Estimated by a model fitted to DFT

At the surrogate r2SCAN+rVV10 level, Ni3Se2(10-11) on LaCu2(10-11) shows a work per unit area to separate the interface into two free surfaces of 1.8 J/m^2.